Values estimated by a neural network

- amorphous S$_{0.37}$Ge$_{0.26}$Te$_{0.19}$In$_{0.18}$: ML-r2SCAN+rVV10 (remark: a learned potential made the glass) mass density (ρ) 4.64 g/cc